ZnIn₂SnO₆ [R3, No. 146], Znᵢ diffusion, ion charge: 2, path: the easiest
functional: ML-HSE06 on a learned potential's paths
migration barrier: 1.49 eV

SrV₃CoGeC [Fmm2, No. 42]
functional: ML-DFT-r2SCAN
E_form: -0.29 eV per atom

Os(0001) bonded to YF₃(111)
functional: ML-r2SCAN+rVV10
remark: this method failed a lab check
work of separation W_sep: 0.71 J/m²

Ba₈IrPd₃ [C222, No. 21]
functional: ML-DFT-r2SCAN
predicted band gap: 0.00 eV

a-HfO₂/largely disordered Mg₃Ba interface
functional: ML-DFT-r2SCAN
remark: a learned potential made the glass; this method failed a lab check
effective work function: 3.22 eV

FrAcPo2 [R-3m]
functional: ML-r2SCAN+rVV10
electron band mass: 0.42 m0

Tb₅As₄S [I4/m, No. 87]
functional: ML-DFT-r2SCAN
bulk resistivity at room temperature: 19.0 micro-ohm cm

LiBa₂AlO₄ [P2₁/m, No. 11]
functional: ML-DFT-HSE06
predicted band gap: 5.18 eV

I-42d CuAlS2(110) on Cmcm NaAlF4(010)
functional: ML-r2SCAN+rVV10
remark: this method failed a lab check
work of separation W_sep: 0.31 J/m²

K₂CdSnS₄ [C222, No. 21]
functional: ML-DFT-r2SCAN
effective mass of holes: 1.35 m0

Mg3AsN [Pmm2]
functional: ML-r2SCAN and r2SCAN+rVV10
optical permittivity ε_opt: 7.92

K₃LaNp₂Te₆ (001) [C2/m, No. 12], from the bulk band edges
functional: ML-r2SCAN+rVV10
valence band maximum below the vacuum level: 2.32 eV

a-Hf₀.₈₂Al₀.₁₈O₁.₀₈N₀.₅₆
functional: ML-r2SCAN+rVV10
remark: a learned potential made the glass
mass density (ρ): 9.05 g/cc

nickel, dilute Ta impurity
functional: ML-DFT-r2SCAN
dissolution energy from the elemental solute: -0.98 eV

Li₂Nb₃TlO₆ [C2/c, No. 15]
functional: ML-r2SCAN+U
shear modulus of elasticity: 77 GPa

MgNiSbAsO₇ [P1̄, No. 2]
functional: ML-r2SCAN+U
predicted band gap: 2.81 eV

Hg₃AsS₄Cl [P6₃mc, No. 186]
functional: ML-r2SCAN+rVV10
predicted band gap: 1.87 eV

a-Al₂O₃/V₃W interface
functional: ML-DFT-r2SCAN
remark: a learned potential made the glass; this method failed a lab check
effective work function: 3.87 eV

Lu₂Ti₂O₅S₂ [I4/mmm, No. 139], Ni at the Lu position (Ni_Lu)
functional: ML-r2SCAN with HSE06 band edges
remark: further charges may be stable
(+1/0) thermodynamic transition level above the valence band edge: 0.09 eV

PdGaAl₂ [P2₁/m, No. 11]
functional: ML-DFT-r2SCAN
shear modulus of elasticity: 37.8 GPa

Li₂Gd(CO₃)₂(OH) [C2/c, No. 15]
functional: ML-r2SCAN+rVV10
predicted band gap: 4.61 eV

a-(SnO₂)₀.₉₄₂(Bi₂O₃)₀.₀₃₂(Ga₂O₃)₀.₀₂₆
functional: ML-r2SCAN+rVV10
remark: a learned potential made the glass
formation energy per atom: -1.74 eV per atom

amorphous Nb81Si11Ti8 oxide
functional: ML-r2SCAN+rVV10
remark: a learned potential made the glass
formation energy per atom: -2.88 eV per atom

crystalline Re on amorphous SiO2
functional: ML-DFT-r2SCAN
remark: a learned potential made the glass; this method failed a lab check
effective work function: 4.55 eV

AlSi2As [I-42d], neutral As vacancy, As-rich
functional: ML-DFT-r2SCAN
formation enthalpy: 3.99 eV

orthorhombic La₂TiO₅ (001), from the bulk band edges
functional: ML-DFT-r2SCAN
valence band maximum below the vacuum level: 5.37 eV

Cu₄Te₂SeF [I4̄2m, No. 121]
functional: ML-r2SCAN, from the Fermi surface
mean free-carrier plasma frequency ωpl: 3.55 eV

BiClF [R3m]
functional: ML-r2SCAN+rVV10
shear modulus of elasticity: 12.0 GPa

Sr₂AcBiS₅ (010) [Cmc2₁, No. 36], from the bulk band edges
functional: ML-DFT-HSE06
valence band maximum below the vacuum level: 6.13 eV

monolayer MoSi2N4 on Td-WTe2
functional: ML-r2SCAN+rVV10
rigid work of separation: 0.26 J/m²

junction between Ge₀.₈₇₅Sn₀.₁₂₅ and In₀.₂₅Al₀.₇₅As (substrate: Si₀.₉₀₆₂₅Sn₀.₀₉₃₇₅(001))
functional: ML-HSE06 with spin–orbit coupling
remark: this method failed a lab check
ΔEv (Ge₀.₈₇₅Sn₀.₁₂₅ relative to In₀.₂₅Al₀.₇₅As): 1.17 eV

Ba₁₈Sr₂CaIn₆ (100) [P1, No. 1]
functional: ML-DFT-r2SCAN
γ_surf: 0.37 J/m²